Estimates for ideal, clean interfaces

According to estimated r²SCAN+rVV10, FeB-type ZrGe(110)/scheelite-type SrZnF4(001) (remark: this method failed a lab check: work of separation) has a work of separation of 1 J/m².